At the ML-r2SCAN+rVV10 level, Rh(111)/monolayer WS$_{2}$ shows an unrelaxed work of adhesion of 1.45 J/m^2.

According to ML-r2SCAN+rVV10, Sc(10-10)/monolayer GaS has an unrelaxed work of adhesion of 6.75 J/m^2.

According to ML-r2SCAN+rVV10, TaN(100)/monolayer MoSe$_{2}$ has an unrelaxed work of adhesion of 1.36 J/m^2.

At the ML-r2SCAN+rVV10 level, Sb(0001)/monolayer MoSSe (Se side down) shows an unrelaxed work of adhesion of 0.24 J/m^2.

At the ML-r2SCAN+rVV10 level, ZrN(100)/monolayer PdSe$_{2}$ shows an unrelaxed work of adhesion of 3.03 J/m^2.

According to ML-r2SCAN+rVV10, Cu(100)/monolayer TiS$_{3}$ has an unrelaxed work of adhesion of 1.55 J/m^2.

At the ML-r2SCAN+rVV10 level, PtTe/monolayer antimonene shows an unrelaxed work of adhesion of 0.39 J/m^2.

At the ML-r2SCAN+rVV10 level, Ni(100)/monolayer GaTe shows an unrelaxed work of adhesion of 1.36 J/m^2.

At the ML-r2SCAN+rVV10 level, Bi(0001)/monolayer BiOCl shows an unrelaxed work of adhesion of 0.26 J/m^2.

At the ML-r2SCAN+rVV10 level, Ir(110)/monolayer WSSe (Se side down) shows an unrelaxed work of adhesion of 1.52 J/m^2.

According to ML-r2SCAN+rVV10, Re(0001)/monolayer ZrSe$_{2}$ has an unrelaxed work of adhesion of 1.47 J/m^2.

At the ML-r2SCAN+rVV10 level, IrO$_{2}$(110)/monolayer GaSe shows an unrelaxed work of adhesion of 0.42 J/m^2.